# Values estimated by a neural network for possibly hypothetical materials (not simulated directly)

ML-r²SCAN+rVV10 gives MoPTe$_{4}$ [No. 12] (temperature: 300 K) a median group velocity of heat-carrying phonons of 1.82 km/s. ML-r2SCAN meta-GGA gives TlAuCl$_{6}$ [No. 14] (temperature: 300 K) a percentage of the inverse lifetime of heat-carrying phonons due to four-phonon collisions of 20.4. ML-r2SCAN meta-GGA predicts that Sm$_{3}$ThN$_{4}$ [No. 139] has a reflectivity (633 nm) of 7.5 %. ML-r²SCAN+U predicts that PbInNpBr6 [P-31c] has a net magnetization of 0.437 μB per atom.